Approximate values: calculated results with some random noise added.

We report the approximate HSE06 association energy (> 0 is attractive) for neutral defects for Ge on Si's site next to Hf on Si's site in beta-Si3N4 (P63/m) as about -0.40 eV.
We report the approximate r2SCAN interface segregation energy E_seg with respect to bulk Si for S in place of Ge or Si at the interface of Ge on Si(110) (0.8×10¹⁴ per cm²) as -0.13 eV.
When sample 2 of silicon contacted by amorphous Ti0.62Si0.38 with the Si atom at site 3 of plane 1 (adjacent to 4 Ti and 3 Si) replaced by Sb is treated with approximate HSE06 with spin–orbit coupling, the shift in the Schottky barrier for electrons is about -0.25 eV.
For a system consisting of Ca_i diffusion in α-quartz silicon(IV) oxide (doubly positive), the approximate r2SCAN E_mig along [0 0 1] is 0.24 eV.
The E_mig along [0 0 1] that approximate HSE06 assigns to P_i diffusion in ordered ferroelectric Hf0.5Zr0.5O2 (singly negative) is about 0.25 eV.
Turning to interstitial Cu at the In0.25Ga0.75N/GaN(0001) interface (0.95 x 10^14 cm^-2), the approximate r2SCAN impurity segregation energy (interface minus bulk GaN) amounts to -0.3 eV.
